Surrogate-model predictions for materials that may not exist (not first-principles results)

ML-DFT (r2SCAN) gives AsPt5 in P4/m a shear modulus of 45.0 GPa.